Values estimated by a neural network for known or invented materials

crystal & symmetry & system & theory & remark & result \\
\hline
Ag(001)/rock salt-type ZrC(001) stack & - & - & ML-r2SCAN+rVV10 & this method failed a lab check & reversible work per unit area to separate the interface into two free surfaces 1.67 J m⁻² \\
Y2TlAgO4 & P-421m & - & ML-r2SCAN & - & directionally averaged lattice thermal conductivity κl at room temperature for a monoisotopic composition (Peierls–Boltzmann equation, r2SCAN) 2.70 W m⁻¹ K⁻¹ \\
C6 Ir1 Ti4 & I-4m2, no. 119 & - & ML-r2SCAN & - & Drude plasma frequency calculated with r2SCAN 3.20 eV \\
amorphous Si0.55Bi0.27Hf0.18Ox & - & - & ML-r2SCAN+rVV10 & a learned potential made the glass & dens. 5.29 g/cm3 \\
interface of Al0.125Ga0.875As0.5625Sb0.4375 with AlSb, coherently strained to (110)-oriented InP & - & - & ML-HSE06+SOC & this method failed a lab check & conduction band offset (AlSb relative to Al0.125Ga0.875As0.5625Sb0.4375) 0.21 eV \\
amorphous Si61Te33Bi6 oxide & - & - & ML-r2SCAN+rVV10 & a learned potential made the glass & E 54 GPa \\
Zr2Co2Ga & C2/c & - & ML-r2SCAN & - & ΔEf -0.36 eV/atom \\
Br6 Cs4 Mn1 & P-6m2, no. 187 & - & ML-r2SCAN+U+rVV10 and HSE06 & - & ion-clamped dielectric constant 2.77 \\
Mo(100)–PtTe2 monolayer interface & - & - & ML-r2SCAN+rVV10 with HSE06 band edges & this method failed a lab check & ΦBn 1.16 eV \\
Li(110)/Si-terminated X1 oxyorthosilicate-type La2SiO5(010) stack & - & - & ML-r2SCAN+rVV10 & this method failed a lab check & reversible work per unit area to separate the interface into two free surfaces 0.96 J m⁻² \\
Ge36 Hf8 Sm4 Sr3 & Im-3, no. 204 & Ge and Hf on each other's sites, charge: 0 & ML-r2SCAN & - & formation energy of a pair of neighbouring anti-site defects 2.03 eV \\
monolayer PtSe2 on Cu3Au(111) & - & - & ML-r2SCAN+rVV10 & - & unrelaxed work of separation W_sep 1.06 J m⁻² \\
Ca1 La1 Mg2 Sn2 & P-3m1, no. 164 & - & ML-r2SCAN & - & ΔEf -0.60 eV/atom \\
CuZr2O5 & C2 & - & ML-r2SCAN & - & estimated Eg 0.85 eV \\
Ag3 Ga5 Sc2 & P-4m2, no. 115 & - & ML-r2SCAN & - & ΔEf -0.28 eV/atom \\
WB/Si(100) contact & - & - & ML-r2SCAN with HSE06 band edges & this method failed a lab check & ΦBn 0.58 eV \\